Estimates, from a fitted model

Columns: ML-estimated workfunction [eV]; ML-estimated bulk modulus [GPa]; ML-estimated room-temperature thermal conductivity [W m⁻¹ K⁻¹]
Sn7Se9S5: 5.16 32.7 3.73
bismuth selenide chloride: 5.16 30.0 0.98
SnPbSe2: 4.64 48.2 0.95
CuGaSN: 5.22 113 8.8
Cr4Se3: 4.41 68 1.97
Ce0.91Zr0.09B6: 2.72 177 36.1
Cr3Pd: 4.30 190 6.8